% SnGeSe3: ML-estimated formation enthalpy = -0.46 eV/atom

% KRbTeO2: ML-estimated highest optical phonon frequency = 582 cm⁻¹